BiBaTe [C2/m], for T = 300 K; ML-r²SCAN; percentage of lattice thermal conductivity from wave-like tunnelling 4.9